{"compound": "Rh3Pd", "space_group": "P4/mmm", "system": "(101) surface", "method": "ML-r2SCAN meta-GGA", "surface energy per unit area [J m-2]": 2.22}
{"compound": "Ba6ThO8", "space_group": "Fm-3m", "method": "ML-r2SCAN meta-GGA", "average LTC at room temperature excluding isotope scattering, from r2SCAN Boltzmann transport calculations [W/m·K]": 1.59}
{"compound": "In0.0625Ga0.9375As0.5P0.5/InAlAs (In fraction 0.5625) heterojunction (substrate: InP(001))", "method": "ML-HSE06 + spin-orbit coupling", "remark": "this method failed a lab check", "band offset VBM(first layer) − VBM(second layer) [eV]": 0.28}
{"compound": "SiO2(001) [I-42d]/TiTe2(0001) [P-3m1]", "method": "ML-r²SCAN+rVV10", "remark": "this method failed a lab check", "work of separation W_sep [J m-2]": 0.53}
{"compound": "hafnium molybdate", "space_group": "C2/c", "system": "fluorine-on-oxygen substitution (F_O)", "method": "ML-r²SCAN with HSE06 band edges", "remark": "further charges may be stable", "(1+/0) donor level above the valence band [eV]": 3.35}
{"compound": "RbKSe2", "space_group": "P-62m", "system": "(10-11) surface", "method": "ML-r²SCAN+rVV10", "ionization energy [eV]": 3.25}
{"compound": "Ca6GaSn5", "space_group": "P2/m", "method": "ML-r2SCAN meta-GGA", "shear modulus G [GPa]": 24.6}
{"compound": "Ge5Rh2Au5", "space_group": "Cmcm", "method": "ML-r2SCAN meta-GGA", "shear modulus G [GPa]": 31.6}